ML-r²SCAN+rVV10 with HSE06 band edges gives Pnma GdAlO3(100) on Cmc21 BaMgF4(010) (remark: 4f levels left out) a valence band offset Ev(GdAlO₃) − Ev(BaMgF₄) of 3.05 eV. ML-r²SCAN+rVV10 with HSE06 band edges predicts that Pnma TaVO5(100) on Pbcm CaNb2O4(100) has a valence band offset Ev(TaVO₅) − Ev(CaNb₂O₄) of -3.13 eV. ML-r²SCAN+rVV10 with HSE06 band edges predicts that a PtAs₂ (110) [Pa3̄]/CdS (112̄0) [P6₃mc] heterostructure has a valence band offset Ev(PtAs₂) − Ev(CdS) of 1.27 eV. ML-r²SCAN+rVV10 with HSE06 band edges predicts that a NaN₃ (011̄2) [R3̄m]/GaAs (110) [F4̄3m] heterostructure has a valence band offset Ev(NaN₃) − Ev(GaAs) of -2.65 eV.